Surrogate-model predictions

{"compound": "VH2 (110) (Fm-3m) covered by TaMoN (001) (P4/nmm)", "method": "ML-r²SCAN+rVV10", "interface separation energy [J m-2]": 1.95}
{"compound": "TlI (010) (Cmcm) covered by Ag3Sn (100) (Pmmn)", "method": "ML-r²SCAN+rVV10", "remark": "this method failed a lab check: work of separation", "interface separation energy [J m-2]": 0.52}
{"compound": "Pm-3m SrTiO3(100) on P21/m HfSe3(001)", "method": "ML-r²SCAN+rVV10", "interface separation energy [J m-2]": 0.48}
{"compound": "Au (111) on β-NaFeO2-type LiGaO2 (010)", "method": "ML-r²SCAN+rVV10", "remark": "this method failed a lab check: a work of adhesion's change between two substrates", "work of interfacial separation per unit area [J m-2]": 0.85}
{"compound": "Ag2BaGeS4 (100) (I-42m) covered by In (001) (I4/mmm)", "method": "ML-r²SCAN+rVV10", "remark": "this method failed a lab check: work of separation", "interface separation energy [J m-2]": 0.52}
{"compound": "P6/mmm HfB2(10-11) on Pm-3m HoTl(110)", "method": "ML-r²SCAN+rVV10", "interface separation energy [J m-2]": 2.7}
{"compound": "Ni2In3 (0001) (P-3m1) covered by Pt2B (0001) (P6_3/mmc)", "method": "ML-r²SCAN+rVV10", "interface separation energy [J m-2]": 2.97}
{"compound": "Pnma CoB(001) on P-6m2 TaN(11-20)", "method": "ML-r²SCAN+rVV10", "interface separation energy [J m-2]": 4.34}